Estimates from a network trained on simulations for known or invented materials (not calculations)

When P1 Sb3 Sc3 Zr3 (P4mm, #99) is calculated with ML-DFT (r2SCAN), the estimated VBM–CBM gap is 0.00 eV.